To the reader: each result here is what a machine-learned model estimates the named functional would give, not a calculation or measurement. Some random noise has been added.

Estimated binding energy (neutral pair relative to its separate neutral parts, positive if bound) for a single F atom replacing Ge in the first coordination shell of Cu substituting for Si in SiGe (ML-HSE06): about 2.3 eV.
ML-HSE06 | SiGe, ordered as zinc blende (the real alloy is random) containing F substituting for Ge and Ba on the Ge sublattice as nearest neighbours | neutral-pair binding energy | 3.0 eV
At the ML-HSE06 level, the pair stabilization energy (energy saved by combining two neutral defects into a neutral complex) for SiGe, ordered as zinc blende (the real alloy is random) in which a vacancy left by a missing Ge atom has captured an extra vanadium atom between lattice sites is 3.0 eV.
Note that the ML-HSE06 association energy (energy released on pairing, with all species neutral) for the nearest-neighbour configuration of a single O interstitial and a single Ga atom replacing Ge in germanium is 0.36 eV.
The ML-HSE06 functional places the binding energy (cost of moving the two defects far apart, all species neutral) for a single B interstitial with S on the Si sublattice as its nearest neighbour in Si at 2.58 eV.
The predicted binding energy for a pair of adjacent defects in SiGe, ordered as zinc blende (the real alloy is random) comprising an interstitial N atom and the Ru_Ge substitutional defect (remark: all defects neutral), using ML-HSE06, is 1.4 eV.
In the case of interstitial Na adjacent to interstitial Ni in silicon (remark: all defects neutral), the defect-defect binding energy from ML-HSE06 is 0.8 eV.
Property: defect-pair binding energy; system: substitutional B on the Si site and Re on the Ge sublattice side by side in SiGe, ordered as zinc blende (the real alloy is random) (remark: all defects neutral); ML-HSE06 value: 0.3 eV.
Note on the first-neighbour pair formed by substitutional As on the Ge site and an extra Mo atom between lattice sites in germanium: neutral-pair binding energy with ML-HSE06 is 0.5 eV.
At the ML-HSE06 level, the total cluster binding energy for the Ga3BiV cluster in Si (remark: all defects neutral) is 6.4 eV.
When one S atom in an interstitial position held at a cluster of two Se substituted next to a vacancy in Ge (Fd-3m) is treated with ML-HSE06, the capture energy (drop in energy on adding one neutral interstitial to the neutral cluster) is about 2.9 eV.
ML-HSE06 | the Y_Ge substitutional defect and a vacancy on the Si sublattice on neighbouring sites in SiGe (F-43m) | neutral complex binding energy | about 3.40 eV
For a system consisting of the Hf_i defect paired with Ag at an interstitial site at nearest-neighbour distance in Si (Fd-3m), the ML-HSE06 neutral complex binding energy is about 0.7 eV.
For a complex of Pd at a site normally held by Ge and one Zn atom in place of a host Si atom at nearest-neighbour separation in SiGe, ordered as zinc blende (the real alloy is random), we find the ML-HSE06 neutral-state binding energy to be 0.4 eV.
ML-HSE06 | the 1NN complex of interstitial Zn with Pt occupying one Si site in SiGe (F-43m) | pair binding strength (energy by which the neutral pair lies below its separate neutral constituents) | 2.0 eV
System: P on the Ge sublattice paired with Se occupying one Ge site at nearest-neighbour distance in SiGe; functional: ML-HSE06; neutral-pair binding energy: 0.4 eV.
